None of the values below was calculated or measured; each is a machine-learned estimate of what the named method would yield. Some random noise has been added.

At the ML-predicted DFT-HSE06 level, the pair binding energy for neutral defects (positive if bound) for Si on Se's site next to interstitial Ni in zinc-blende ZnSe (F-43m) is 2.9 eV.
With ML-predicted DFT-HSE06, the binding energy (positive if they attract) (between neutral defects) for Ni_Al-P_Al in aluminum arsenide is 1.27 eV.
[ML-predicted DFT-HSE06] The binding energy for neutral defects (isolated defects minus complex) for Si at the O position paired with interstitial O in C-type yttrium(III) oxide is 3.7 eV.
The ML-predicted DFT-HSE06 functional places the pairing energy for neutral defects (positive = bound) for interstitial Al next to interstitial B in hexagonal La2O3 (P-3m1) at 1.7 eV.
The binding energy (isolated defects minus complex) for neutral defects obtained with ML-predicted DFT-HSE06 for the Ta-Cr pair (Ta$_{\mathrm{i}}$–Cr$_{\mathrm{Cu}}$) in cuprite Cu$_{2}$O is 1.01 eV.
The binding energy Eb (neutral pair from neutral constituents, isolated defects minus complex) that ML-predicted DFT-HSE06 assigns to a niobium dopant on a boron site next to a tungsten dopant on a boron site (NbB–WB) in c-BN is 0.5 eV.
The binding energy for neutral pair from neutral constituents (positive if bound) obtained with ML-predicted DFT-HSE06 for a nearest-neighbor Li_i–Fe_i pair in wurtzite GaN is 1.3 eV.
